Estimates for ideal, clean interfaces

Crystal & Theory & Remark & Work of separation [J/m²] \\
\hline
NiAl(110)/NiGe(111) & ML-r2SCAN+rVV10 & this method has passed no lab check, and failed one on pairs that react & 2.62 \\
CdZnTe$_2$(001) [zincblende (100)]/ZnTe(100) & ML-r2SCAN+rVV10 & - & 0.68 \\
Cu$_2$HgSiTe$_4$(110)/ThCl$_4$(101) & ML-r2SCAN+rVV10 & - & 0.33 \\
Ni$_2$Si(001)/SrF$_2$(110) & ML-r2SCAN+rVV10 & this method failed a lab check: work of separation & 0.72 \\
P6/mmm BaAg5(11-21) on Pnnm CuSe2(010) & ML-r2SCAN+rVV10 & - & 1.35 \\
P63/mmc Tm(0001) on P-3m1 Ni2In3(0001) & ML-r2SCAN+rVV10 & - & 2.88 \\
Ag(111)/TaGe$_2$(0001) & ML-r2SCAN+rVV10 & - & 2.23 \\
TbHg(110)/CaGe$_2$O$_5$(10-1) & ML-r2SCAN+rVV10 & this method failed a lab check: work of separation & 2.62 \\
R-3c GaF3(10-14) on P2/c MgWO4(110) & ML-r2SCAN+rVV10 & - & 1.6 \\
hexagonal YSi$_2$(10-10)/Ag$_2$SiS$_3$(001) & ML-r2SCAN+rVV10 & this method failed a lab check: work of separation & 0.64 \\
Fd-3m LuIr2(110) on Pnma CaTiO3(001) & ML-r2SCAN+rVV10 & this method failed a lab check: work of separation & 2.44 \\
Pnma Sr2Si(001) on Pmc21 AlGaN2(010) [wurtzite (10-10)] & ML-r2SCAN+rVV10 & - & 1.46 \\